Estimated by a model fitted to DFT

1. SrMg(111)/tungsten carbide (10-11): ML-r2SCAN+rVV10 interfacial work of separation 2.3 J m⁻²
2. P-62m Pd2Si(10-10) on P-4m2 AlInP2(100) [zincblende (110)]: ML-r2SCAN+rVV10 (remark: this method failed a lab check: work of separation) interfacial work of separation 1.9 J m⁻²
3. ruthenium(10-11)/zirconium carbide (100): ML-r2SCAN+rVV10 interfacial work of separation 3.4 J m⁻²
4. AgMg(110)/PdCoO2(01−12): ML-r2SCAN+rVV10 (remark: this method has passed no lab check, and failed one on pairs that react) interfacial work of separation 2.1 J m⁻²
5. silver copper sulfide (110)/aluminum phosphide (100): ML-r2SCAN+rVV10 interfacial work of separation 1.8 J m⁻²
6. Ba3Nb2O8(0001)/copper cadmium germanium sulfide (110): ML-r2SCAN+rVV10 interfacial work of separation 0.7 J m⁻²
7. lead bromide (001)/sodium selenide (111): ML-r2SCAN+rVV10 interfacial work of separation 0.5 J m⁻²
8. Pmmn Cu3Sn(021) on Fm-3m GeTe(100): ML-r2SCAN+rVV10 (remark: this method failed a lab check: work of separation) interfacial work of separation 1 J m⁻²
9. zirconium monosilicide (010)/tantalum nitride (10-10) [P-6m2]: ML-r2SCAN+rVV10 interfacial work of separation 1.7 J m⁻²
10. tin(101)/Ba2ZrO4(110): ML-r2SCAN+rVV10 (remark: this method failed a lab check: work of separation) interfacial work of separation 0.8 J m⁻²
11. rhenium(10-10)/zinc-blende boron nitride (110): ML-r2SCAN+rVV10 (remark: this method failed a lab check: work of separation) interfacial work of separation 2.2 J m⁻²
12. niobium arsenide (101)/KErTe2(11-20): ML-r2SCAN+rVV10 (remark: this method failed a lab check: work of separation) interfacial work of separation 1.2 J m⁻²